According to ML-r2SCAN meta-GGA, Al<sub>16</sub>Sb<sub>9</sub>Rh<sub>3</sub> (space group No. 122) has a ρ<sub>0λ</sub> product of 67 ×10⁻¹⁶ Ω m².
At the ML-r2SCAN shifted to the HSE06 gap level, phosphorus(V) oxide (space group No. 19) shows an energy at which direct absorption first reaches 1 per micrometre of 7.9 eV.